| Formula | Space group | System | Functional | Result |
|---|---|---|---|---|
| Nb$_{10}$V$_{14}$BSn$_{7}$H$_{2}$ | Cmcm | (010) slab | ML-PBEsol | surface energy σ 2.03 J/m2 |
| Ag$_{4}$SeF$_{3}$ | I4/mmm | (102) slab | ML-r2SCAN | electron work function 5.65 eV |